ML estimates for real and hypothetical materials

compound, theory, remark, work of separation [J/m²]
Fm-3m TaC(100) on F-43m AlAs(100), ML-r²SCAN+rVV10, this method failed a lab check, 1.38